Predictions of a model fitted to DFT for possibly hypothetical materials (not first-principles results)

Cu(111)–thortveitite-structured Y2Si2O7(111) interface / ML-r2SCAN+rVV10 with HSE06 band edges / n-type Schottky barrier height: 2.6 eV
Sr4Mn5H15Ir9 (#63) / ML-r²SCAN / estimated VBM–CBM gap: 0.0 eV
monolayer PtSe2 in contact with In(101) / ML-r2SCAN+rVV10 with HSE06 band edges (remark: this method failed a lab check) / n-type Schottky barrier height: 0.6 eV
Si3As4 (#215) / ML-r2SCAN+rVV10 / shear elastic modulus: 47 GPa
Mg4CsTaN6 (#8), (010) surface plane / ML-r²SCAN / IP: 3.1 eV
amorphous Si–Al–Ti–O–N (24.5 at.% Si, 10.1 at.% Al, 1.4 at.% Ti, 58.3 at.% O and 5.8 at.% N) / ML-HSE06 (remark: a learned potential made the glass) / estimated band gap (tail states included): 4.1 eV
amorphous In–Zr–Hf–O (15.1 at.% In, 10.4 at.% Zr, 10.4 at.% Hf and 64.2 at.% O) / ML-r2SCAN+rVV10 (remark: a learned potential made the glass) / volumetric mass density: 7.2 g/cm^3
Cd(0001)–olivine-structured BeAl2O4(100) interface / ML-r2SCAN+rVV10 with HSE06 band edges / n-type Schottky barrier height: 4.6 eV